Machine-learning estimates, not calculations

YF3, interstitial Sn [+2], orthorhombic by ML-predicted r2SCAN → migration enthalpy 1.39 eV